Machine-learning estimates, not calculations

ZnF2 (100)–Pd (001) interface
functional: ML-estimated r2SCAN+rVV10
remark: this method has passed no lab check, and failed one on pairs that react
separation work: 0.6 J/m^2